Estimates for ideal, clean interfaces

{"formula": "orthorhombic IrGe (101)/orthorhombic Ag2O3 (110)", "xc": "ML-r2SCAN+rVV10", "remark": "this method failed a lab check: work of separation", "work of separation [J/m²]": 3.8}
{"formula": "hexagonal WC (11-20)/cubic FeCo (110)", "xc": "ML-r2SCAN+rVV10", "work of separation [J/m²]": 4.4}
{"formula": "cubic Ar (111)/hexagonal WS2 (0001)", "xc": "ML-r2SCAN+rVV10", "work of separation [J/m²]": 0.1}
{"formula": "hexagonal C (0001)/cubic RbCaF3 (100)", "xc": "ML-r2SCAN+rVV10", "remark": "this method failed a lab check: work of separation", "work of separation [J/m²]": 0.2}
{"formula": "tetragonal Nb5Se4 (100)/tetragonal Fe2B (101)", "xc": "ML-r2SCAN+rVV10", "work of separation [J/m²]": 1.7}
{"formula": "Pm-3m ZrIr3(111) on Pm-3m ScPt3(100)", "xc": "ML-r2SCAN+rVV10", "work of separation [J/m²]": 4.3}
{"formula": "hexagonal TaS2 (0001)/L12 ScRh3 (111)", "xc": "ML-r2SCAN+rVV10", "work of separation [J/m²]": 2.6}
{"formula": "hexagonal Sr (0001)/orthorhombic ScGe (001)", "xc": "ML-r2SCAN+rVV10", "work of separation [J/m²]": 1.4}
{"formula": "orthorhombic NiGe (011)/cubic Ca (100)", "xc": "ML-r2SCAN+rVV10", "work of separation [J/m²]": 2.3}
{"formula": "P6422 TaSi2(10-11) on I4/mmm TiAl3(101)", "xc": "ML-r2SCAN+rVV10", "work of separation [J/m²]": 3.3}
{"formula": "F-43m BeTe(110) on Pnma SrIn2O4(100)", "xc": "ML-r2SCAN+rVV10", "work of separation [J/m²]": 1.2}
{"formula": "P42/mnm MoO2(100) on Pm-3m ThTe(110)", "xc": "ML-r2SCAN+rVV10", "work of separation [J/m²]": 2.2}
{"formula": "orthorhombic NbB (010)/orthorhombic YCuS2 (100)", "xc": "ML-r2SCAN+rVV10", "remark": "this method failed a lab check: work of separation", "work of separation [J/m²]": 1.7}
{"formula": "Fm-3m ThN(100) on R-3c IrF3(10-14)", "xc": "ML-r2SCAN+rVV10", "remark": "this method failed a lab check: work of separation", "work of separation [J/m²]": 4.6}
{"formula": "tetragonal Ni3P (110)/rhombohedral KDyS2 (10-14)", "xc": "ML-r2SCAN+rVV10", "remark": "this method failed a lab check: work of separation", "work of separation [J/m²]": 1}
{"formula": "antiperovskite Ti3AlN (100)/hexagonal Cd (10-11)", "xc": "ML-r2SCAN+rVV10", "work of separation [J/m²]": 2.1}
{"formula": "Fm-3m Al(110) on I4/mmm VNi3(001)", "xc": "ML-r2SCAN+rVV10", "work of separation [J/m²]": 4}
{"formula": "Si3N4 (10−10) (α-silicon nitride type) with an Y (0001) overlayer", "xc": "ML-r2SCAN+rVV10", "remark": "this method failed its lab check", "work of separation [J/m²]": 3.6}
{"formula": "monoclinic TiS3 (001)/orthorhombic GeAsSe (001)", "xc": "ML-r2SCAN+rVV10", "work of separation [J/m²]": 0.3}
{"formula": "K(110) on TiO2(110) (rutile structure)", "xc": "ML-r2SCAN+rVV10", "remark": "this method failed a lab check: a work of adhesion's change between two substrates", "work of separation [J/m²]": 1.3}
{"formula": "R-3 Mo3Te4(01-12) on Cmcm TiSi2(010)", "xc": "ML-r2SCAN+rVV10", "work of separation [J/m²]": 1.3}
{"formula": "A15 Cr3Si (100)/fcc Pt (111)", "xc": "ML-r2SCAN+rVV10", "work of separation [J/m²]": 4.9}
{"formula": "Pm-3m BaZrO3(100) on Fd-3m Ge(100)", "xc": "ML-r2SCAN+rVV10", "work of separation [J/m²]": 1.5}
{"formula": "P4/mmm FeNi(100) on R-3m MoB2(10-14)", "xc": "ML-r2SCAN+rVV10", "work of separation [J/m²]": 4}
{"formula": "R-3m PtCoO2(0001) on Fm-3m Ir(110)", "xc": "ML-r2SCAN+rVV10", "work of separation [J/m²]": 5.7}
{"formula": "orthorhombic ScAlO3 (110)/cubic MgS (100)", "xc": "ML-r2SCAN+rVV10", "work of separation [J/m²]": 0.7}
{"formula": "hexagonal TaB2 (10-11)/cubic InAs (111)A", "xc": "ML-r2SCAN+rVV10", "remark": "this method failed a lab check: work of separation", "work of separation [J/m²]": 1.2}
{"formula": "hexagonal WC (10-10)/trigonal La2O2Se (01-11)", "xc": "ML-r2SCAN+rVV10", "remark": "this method failed a lab check: work of separation", "work of separation [J/m²]": 1.1}
{"formula": "C15 HfMo2 (110)/hexagonal CdS (11-20)", "xc": "ML-r2SCAN+rVV10", "remark": "this method failed a lab check: work of separation", "work of separation [J/m²]": 2.4}
{"formula": "Fd-3m Ge(111) on Pnma SnSe(100)", "xc": "ML-r2SCAN+rVV10", "work of separation [J/m²]": 0.8}
{"formula": "rhombohedral Sb2Te3 (0001)/orthorhombic RuSb2 (010)", "xc": "ML-r2SCAN+rVV10", "work of separation [J/m²]": 0.4}
{"formula": "P63/m Nb3Te4(10-10) on Pm-3n V3Sn(100)", "xc": "ML-r2SCAN+rVV10", "work of separation [J/m²]": 2.1}